| Formula | Symmetry | Case | Functional | Remark | Transition level above valence band (+1/0) [eV] |
|---|---|---|---|---|---|
| Zn2As2O7 | C2/c | Li on Zn's site | ML-DD-RSH-CAM | further charges may be stable | 1.5 |
| cadmium telluride | P6_422 | manganese incorporated on the tellurium sublattice (MnTe) | ML-r2SCAN+rVV10 with HSE06 band edges | further charges may be stable | 0.6 |